Surrogate-model predictions for materials that may not exist (not simulated directly):

| compound | symmetry | system | functional | remark | result |
|---|---|---|---|---|---|
| amorphous Si95Zr5 oxynitride with 73% N | - | - | ML-DFT-r2SCAN | a learned potential made the glass | static k value 8 |
| BaAg2SiS4 | I222 | - | ML-r2SCAN+rVV10 | - | bulk modulus 50 GPa |
| Li₇Sr₄CuSi₄O₁₆ | P2 | - | ML-DFT-HSE06 | - | high-frequency dielectric constant ε∞ 2.8 |
| Bi₂Ta₆O₁₉ | R3̄ | - | ML-DFT-r2SCAN | - | bulk modulus 134 GPa |
| Y₂Se₃ (diyttrium triselenide) | R3̄m | Pt_Se, Δμ at the growth limit of lowest defect ΔHf | ML-r2SCAN+rVV10 with HSE06 band edges | further charges may be stable | defect formation energy at mid-gap 2.3 eV |
| Rh(111)–α-MoB-type WB(110) interface | - | - | ML-r2SCAN+rVV10 | this method failed a lab check | ideal work of separation 4.6 J/m² |
| amorphous Si18Zr4Te57Mg21 | - | - | ML-r2SCAN+rVV10 | a learned potential made the glass | Young's modulus of elasticity 26 GPa |
| Sc(0001)–rhombohedral trifluoride-type AlF₃(011̄2) interface | - | - | ML-r2SCAN+rVV10 with HSE06 band edges | - | Schottky barrier to the conduction band 2.6 eV |
| Rb₂TiF₆ (rubidium hexafluorotitanate(IV)) | Fm3̄m | - | ML-DFT-r2SCAN | - | hole effective mass 17 m₀ |
| film of AcOCl(001) on Te₂SO₇(010) | - | - | ML-r2SCAN+rVV10 with HSE06 band edges | - | valence band lineup (AcOCl measured from Te₂SO₇) 2.2 eV |
| amorphous Si33As16Se37Te14 | - | - | an ML model of a learned potential | - | mass density 3.6 g/cm^3 |
| a-WHfSbTe (atomic ratio W:Hf:Sb:Te = 40:39:6:15) | - | - | ML-r2SCAN+rVV10 | a learned potential made the glass | mass density 13.8 g/cm^3 |
| a-Ta–Hf–W–O (13.3 at.% Ta, 11.2 at.% Hf, 5 at.% W and 70.5 at.% O) | - | - | ML-r2SCAN+rVV10 | a learned potential made the glass | mass density 7.6 g/cm^3 |
| ZrSi5N8 | Pm | - | ML-DFT-HSE06 | - | predicted band gap 3.5 eV |
| BaGdMo₂N₅ | P4/mmm | V_N⁰, at the N-rich extreme | ML-DFT-PBEsol | - | E_form 1.3 eV |
| Cu₂WTe₄(112) surface | I4̄2m | from the bulk band edges | ML-DFT-HSE06 | - | VBM depth below vacuum 5.2 eV |
| scheelite-type praseodymium orthoarsenate(101) surface | - | from the bulk band edges | ML-DFT-HSE06 | 4f levels left out | VBM depth below vacuum 7.0 eV |
| Ir₄Au₅ | P6₃cm | - | ML-DFT-r2SCAN | - | electron-phonon resistivity at 300 K 23 μΩ·cm |
| Zr₇Co₄Ge₇Mo₇Pd | R3̄m | - | ML-DFT-r2SCAN | - | orientation-averaged linear expansion coefficient α(300 K) 7 ppm/K |
| SrPt(PO₄)₂ | P3̄ | - | ML-DFT-r2SCAN | - | hole effective mass 4 m₀ |
| MnPtI4 | P42/mcm | - | ML-r2SCAN+U+rVV10 | without LO-TO splitting | ω_max(Γ) 205 cm^-1 |
| Zn3AsI3 | Pm | - | ML-r2SCAN+rVV10 | - | electron band mass 0.20 m₀ |
| In₈Ga₂Sn | C2/m | - | ML-DFT-r2SCAN | - | electron-phonon resistivity at 300 K 23 μΩ·cm |
| Hg0.375Mg0.625Te/Cd0.3125Mg0.6875S0.1875Te0.8125 on Cd0.3125Mg0.6875S0.1875Te0.8125(001) | - | - | ML-HSE06 + SOC | this method failed a lab check | conduction band lineup (Cd₀.₃₁₂₅Mg₀.₆₈₇₅S₀.₁₈₇₅Te₀.₈₁₂₅ measured from Hg₀.₃₇₅Mg₀.₆₂₅Te) 0.4 eV |